Quick answer: FeSr2KB4O10 has a room-temperature ML-estimated static dielectric constant of 9.
Quick answer: BaMgAl4O8 (barium magnesium aluminum oxide) (space group Imm2, no. 44) has a room-temperature ML-estimated static dielectric constant of 12.
Quick answer: ScN5O14 has a room-temperature ML-estimated static dielectric constant of 4.8.